Machine-learning estimates for known or invented materials.

YAgSn in F-43m, at 300 K; ML-r²SCAN; lattice contribution to the thermal conductivity with 100 nm grains: 3.40 W m⁻¹ K⁻¹
trigonal ZrSe<sub>2</sub>(0001)/hexagonal YGa<sub>2</sub>(0001); ML-r2SCAN+rVV10; shortest interatomic distance across the interface: 2.77 angstrom
FeMn<sub>2</sub>BiSr<sub>2</sub>O<sub>9</sub> in C2/m, monoclinic; ML-r2SCAN+U; saturation magnetic polarisation J<sub>s</sub>: 0.431 T
FeB-type CuEu; ML-r²SCAN; cohesive energy with SOC: 3.18 eV/atom
Mo<sub>4</sub>U<sub>2</sub>Cu<sub>6</sub>O<sub>21</sub> in P-1, triclinic; ML-r2SCAN shifted to the HSE06 gap; optical constant n at 589 nm: 2.92
Ba2Ga4SiGeO12 in P1; ML-r²SCAN; polaron binding energy for electrons: 122 meV
YSn<sub>2</sub>SbO<sub>6</sub> in C2/c, monoclinic, for T = 300 K; ML-r²SCAN; frequency ω at which the normalized cumulative κ<sub>L</sub> reaches 50%: 38.9 cm-1
Y2MnIr4Al3 in P-4m2; ML-r²SCAN; largest sphere-integrated spin magnetic moment: 3.63 μ_B
Co<sub>4</sub>Cr<sub>4</sub>Zn<sub>4</sub>VZrSi<sub>2</sub> in P4/mmm, tetragonal; ML-r²SCAN; ε<sub>2</sub> at 633 nm: 26.9
InSiSe3 in C2/m, Br on Se's site; ML-r2SCAN+rVV10 with HSE06 band edges (remark: further charges may be stable); E<sub>c</sub> − ε(1+/0): 0.05 eV
Ti4C2Se in Cmcm; ML-r²SCAN; bulk modulus B: 177 GPa
Al<sub>2</sub>MnTeO<sub>3</sub> in P1, triclinic, for T = 300 K; ML-r2SCAN+rVV10; median mean free path of heat-carrying phonons: 66 nm
SnV2S7 in P1; ML-r2SCAN+rVV10; FM stabilisation energy against the most favourable competing order: -7 meV per magnetic atom
ZnPtNa in Imma, orthorhombic; ML-r²SCAN; ε<sub>1</sub> at 633 nm: -7.7
Au5Pd4Sn in P4/mmm; ML-r²SCAN (remark: probably metallic, and in good metals electrons carry most of the heat); amorphous limit of the lattice thermal conductivity: 0.512 W m⁻¹ K⁻¹
Cr<sub>2</sub>LiAlO<sub>8</sub> in I-4, tetragonal; ML-r²SCAN; CB1–CB2 separation: 0.16 eV